Crystal, Theory, Remark, Ideal work of separation (W_sep) [J/m^2]
Ru (0001) bonded to OsB2 (110), ML-r²SCAN+rVV10, this method failed a lab check, 4.77
Pt3Sn (111) bonded to NaTaO3 (010), ML-r²SCAN+rVV10, this method failed a lab check, 0.67
Hf (0001) bonded to Ti-terminated Ti3SiC2 (0001), ML-r²SCAN+rVV10, this method failed a lab check, 4.22
Na (110) bonded to brookite-structured TiO2 (001), ML-r²SCAN+rVV10, this method failed a lab check, 1.25